Machine-learning estimates, not calculations

Task: estimate the surrogate r2SCAN+rVV10 result for an Y(0001)/NaTaO3(001) (orthorhombic perovskite type) stack (remark: this method failed a lab check: a work of adhesion's change between two substrates).
Answer: interfacial cleavage energy 1.92 J/m2

Task: estimate the surrogate r2SCAN+rVV10 result for P6/mmm SrAg5(0001)/Pca2_1 ZrO2(210) (remark: this method failed a lab check: work of separation).
Answer: work of separation (WoS) 1.5 J/m2

Task: estimate the surrogate r2SCAN+rVV10 result for Pnma NiSi(011)/I4/m Ti4O5(101).
Answer: work of separation (WoS) 3.23 J/m2

Q: What does surrogate r2SCAN+rVV10 give for Imm2 Cu2SnTe3(121)/I4/mmm Pa(101)?
A: The work of separation (WoS) is 2.52 J/m2.

Task: estimate the surrogate r2SCAN+rVV10 result for Fm-3m LiBr(110)/Pnma YFeO3(100).
Answer: work of separation (WoS) 1.14 J/m2

Q: What does surrogate r2SCAN+rVV10 give for La(111) on Si-ended RuSi(111) (caesium chloride structure) (remark: this method has passed no lab check, and failed one on pairs that react)?
A: The interfacial cleavage energy is 3.38 J/m2.

Q: What does surrogate r2SCAN+rVV10 give for P-3m1 SrMg2As2(0001)/Fm-3m BaF2(110)?
A: The work of separation (WoS) is 0.69 J/m2.

Q: What does surrogate r2SCAN+rVV10 give for an Al(001)/MgGa2O4(001) (spinel type) stack (remark: this method failed a lab check: a work of adhesion's change between two substrates)?
A: The interfacial cleavage energy is 0.68 J/m2.

Q: What does surrogate r2SCAN+rVV10 give for R-3m B6P(10-11)/Fm-3m PbF2(110)?
A: The work of separation (WoS) is 1.23 J/m2.

Q: What does surrogate r2SCAN+rVV10 give for I4/mcm Mo5Si3(100)/I4/mmm Ba2ZrS4(001) (remark: this method failed a lab check: work of separation)?
A: The work of separation (WoS) is 1.77 J/m2.

Q: What does surrogate r2SCAN+rVV10 give for R32 Ni3Se2(10-11) on Fdd2 Ba3P4(110) (remark: this method failed a lab check: work of separation)?
A: The work of separation (WoS) is 0.95 J/m2.

Q: What does surrogate r2SCAN+rVV10 give for P63/mmc Dy(10-10) on Ima2 Ca2Ga2O5(010) (remark: this method failed a lab check: work of separation)?
A: The work of separation (WoS) is 3.02 J/m2.

Q: What does surrogate r2SCAN+rVV10 give for P6_222 NbSi2(0001)/Pbcn FeAl3Si2(110)?
A: The work of separation (WoS) is 2.95 J/m2.

Q: What does surrogate r2SCAN+rVV10 give for Pmn21 Ag3PS4(010) on R-3m RbTbSe2(0001)?
A: The work of separation (WoS) is 0.33 J/m2.

Task: estimate the surrogate r2SCAN+rVV10 result for Fm-3m Rh(111)/P-62m CaAgAs(10-10) (remark: this method failed a lab check: work of separation).
Answer: work of separation (WoS) 2.89 J/m2

Q: What does surrogate r2SCAN+rVV10 give for C2/m Nb2Se(100)/P-3m1 Sm2O2S(0001) (remark: this method failed a lab check: work of separation)?
A: The work of separation (WoS) is 1.52 J/m2.

Task: estimate the surrogate r2SCAN+rVV10 result for Fddd TiSi2(111)/Pm-3m TbMg(111).
Answer: work of separation (WoS) 2.67 J/m2

Task: estimate the surrogate r2SCAN+rVV10 result for Fm-3m TiN(100) on Fm-3m RbF(100) (remark: this method failed a lab check: work of separation).
Answer: work of separation (WoS) 0.45 J/m2

Q: What does surrogate r2SCAN+rVV10 give for Pm-3m ErMg(110)/P-3m1 Sc2C(0001)?
A: The work of separation (WoS) is 2.17 J/m2.

Q: What does surrogate r2SCAN+rVV10 give for Pnma FeB(210) on Pm-3m SrTl(100)?
A: The work of separation (WoS) is 2.2 J/m2.

Q: What does surrogate r2SCAN+rVV10 give for Fm-3m GdSb(100)/P6_3/mmc Ru(10-10)?
A: The work of separation (WoS) is 3.18 J/m2.

Task: estimate the surrogate r2SCAN+rVV10 result for I-43d Cu15Si4(110)/P6_3/mmc Ru(0001).
Answer: work of separation (WoS) 4 J/m2

Q: What does surrogate r2SCAN+rVV10 give for Im-3m Fe(100)/I4_1/amd BaCu2O2(001) (remark: this method failed a lab check: work of separation)?
A: The work of separation (WoS) is 1.33 J/m2.

Q: What does surrogate r2SCAN+rVV10 give for Fddd BaAu2P4(001)/R-3m Th3N4(0001)?
A: The work of separation (WoS) is 1.3 J/m2.

Task: estimate the surrogate r2SCAN+rVV10 result for P63/mmc Ti2GaN(0001) on Fd-3m YIr2(111).
Answer: work of separation (WoS) 4.23 J/m2

Q: What does surrogate r2SCAN+rVV10 give for Pnma LaGaO3(001) on P21/c Sr2B2O5(001)?
A: The work of separation (WoS) is 1.29 J/m2.

Task: estimate the surrogate r2SCAN+rVV10 result for P2_1/m Nb2Se3(10-1)/Pm-3m SrMg(110).
Answer: work of separation (WoS) 1.28 J/m2

Task: estimate the surrogate r2SCAN+rVV10 result for P6_3mc CdBr2(0001) [4H polytype]/Fm-3m CaO(100).
Answer: work of separation (WoS) 0.31 J/m2

Q: What does surrogate r2SCAN+rVV10 give for Fd-3m NdPt2(110)/Fm-3m Al(111)?
A: The work of separation (WoS) is 3.14 J/m2.

Q: What does surrogate r2SCAN+rVV10 give for P-6m2 ZrTe(10-11)/P6_3/mmc K3P(10-10) (remark: this method failed a lab check: work of separation)?
A: The work of separation (WoS) is 0.79 J/m2.

Task: estimate the surrogate r2SCAN+rVV10 result for C2/m Ni3Sn4(100)/Fm-3m BaO(100) (remark: this method failed a lab check: work of separation).
Answer: work of separation (WoS) 1.51 J/m2

Q: What does surrogate r2SCAN+rVV10 give for Pm-3m YZn(111) on F-43m GaSb(110) (remark: this method failed a lab check: work of separation)?
A: The work of separation (WoS) is 2.03 J/m2.